# Output of a DFT surrogate (not first-principles results)

Calculations on the LiHfAu4 (11-1) surface (C2/m) with ML-r2SCAN meta-GGA yield a work function of 4.09 eV.

With ML-r2SCAN meta-GGA, we obtain for CdZnSi2As4 (I-4) an electronic permittivity of 11.2.

Calculations on trigonal SiO2 (01-11) with a CaMg2Sb2 (10-11) overlayer with ML-r2SCAN+rVV10 (remark: this method failed a lab check) yield a work of separation of 1.41 J/m².

With ML-r2SCAN meta-GGA, we obtain for Pd as a dilute alloying solute in fcc copper a heat of solution from its element of -0.33 eV.

Calculations on β-AlGaO3/β-Al1.5Ga0.5O3 on β-Ga2O3(001) with an ML model of a dielectric-dependent hybrid + SOC (remark: this method failed a lab check) yield a hole barrier from the first layer into the second of 0.17 eV.

Calculations on ScMn2Ni9 (P4/mmm) with ML-r2SCAN meta-GGA yield a plasma frequency of 4.16 eV.

Calculations on the TiAl (101)–wurtzite-structured BeO (10−10) interface with ML-r2SCAN+rVV10 with HSE06 band edges yield an electron barrier of 4.84 eV.

With ML-r2SCAN+rVV10, we obtain for the ordered Ge0.125Si0.875C (10-10) surface (P-3m1) an ionization energy of 5.28 eV.

Calculations on Hf-Zr-Si-O glass (cation ratio Hf:Zr:Si = 63:25:12) with ML-r2SCAN+rVV10 (remark: a learned potential made the glass) yield a Young's modulus of 136 GPa.

Calculations on a Mo3Ta/amorphous HfSiO4 gate stack with ML-r2SCAN meta-GGA (remark: a learned potential made the glass) yield a unrelaxed work of separation of 1.87 J/m².

With ML-r2SCAN+rVV10, we obtain for NaYO2 (sodium yttrium oxide) (R-3m) a mean electron effective mass of 0.68 m_e.

With ML-r2SCAN meta-GGA, we obtain for RuAu4 (Pnnm) a mean linear thermal expansion at 300 K of 15.2 ppm/K.

Calculations on La2Sb deposited on β-Ga2O3 (001) with ML-r2SCAN with HSE06 band edges (remark: this method failed a lab check) yield an electron barrier of -0.13 eV.

Calculations on Fe2TiO5 (ferric titanate) (P-1) with ML-r2SCAN+U and HSE06 yield a static dielectric constant of 20.3.

With ML-r2SCAN meta-GGA, we obtain for SrAl2B28 (P1) a hole mass of 1.17 m_e.

Calculations on P-6m2 GaSe(0001) on P63/mmc WS2(0001) with ML-r2SCAN+rVV10 with HSE06 band edges yield a valence offset (film less substrate) of -0.01 eV.

Calculations on CrFeCuGa (F-43m) with ML-r2SCAN meta-GGA yield a plasma frequency of 3.17 eV.

With ML-r2SCAN+rVV10, we obtain for zinc scandium hafnium zirconium oxide glass (Zn0.66Sc0.18Hf0.09Zr0.07O1.25) (remark: a learned potential made the glass) a Young's modulus of 107 GPa.

With ML-r2SCAN+rVV10, we obtain for WSiON glass (19.4 at.% W, 10.9 at.% Si, 48.8 at.% O and 20.9 at.% N) (remark: a learned potential made the glass) a density of 5.97 g/cm³.

Calculations on the Mn8GaHg4Ge3S16 (01-1) surface (P1) with ML-r2SCAN meta-GGA yield a surface energy of 0.36 J/m2.

With ML-r2SCAN meta-GGA, we obtain for the ZnGaAsS (11-20) surface (R3m) an ionization energy of 5.53 eV.

Calculations on silicon tantalum strontium oxide glass (Si0.73Ta0.21Sr0.06O2.045) with ML-HSE06 hybrid DFT (remark: a learned potential made the glass) yield an estimated gap with tail states of 5.14 eV.

With ML-HSE06 + SOC, we obtain for the interface of GaAs1−xPx (x = 0.3125) with In0.3125Ga0.6875As0.6875P0.3125, strained to GaAs (001) (remark: this method failed a lab check) a hole barrier from the first layer into the second of -0.05 eV.

Calculations on the Sn (101)–single-layer PtSe2 interface with ML-r2SCAN+rVV10 yield a unrelaxed work of separation of 0.48 J/m².